# ML estimates (not simulated directly)

Crystal; Space group; Theory; Estimated Eg [eV]
wurtz-stannite Ag2CdSnS4; -; ML-HSE06; 1.40
barium magnesium tungstate (Ba2MgWO6); #42; ML-HSE06; 4.32